{"compound": "amorphous copper-titanium-aluminum-silicon (44 at.% Cu, 18 at.% Ti, 5 at.% Al and 33 at.% Si)", "method": "ML-r²SCAN", "remark": "a learned potential made the glass", "density [g/cm³]": 5.8}
{"compound": "AlTaMoO6", "space_group": "P2_1/c, no. 14", "method": "ML-r²SCAN", "shear modulus [GPa]": 120}